Approximate values: calculated results with some random noise added.

With the approximate DFT (r2SCAN) functional, the most negative segregation energy for Zr in Ru at 850 K works out to about -0.65 eV.
With the approximate DFT (r2SCAN) functional, the most negative segregation energy for W alloyed with Y (T = 800 K) works out to -2.27 eV.
Within the approximate DFT (r2SCAN) approximation, the most negative segregation energy for Ag alloyed with Zr (T = 700 K) takes the value about -0.46 eV.
The approximate DFT (r2SCAN) number for the most negative segregation energy of N in Mo at 750 K is about -2.37 eV.
The most negative segregation energy obtained with approximate DFT (r2SCAN) for Ru alloyed with Hf (T = 550 K) is -0.5 eV.
The most negative segregation energy that approximate DFT (r2SCAN) assigns to Ag alloyed with Ta (T = 500 K) is about -0.01 eV.
Approximate DFT (r2SCAN) most negative segregation energy for Ta alloyed with B (T = 550 K): about -3.25 eV.
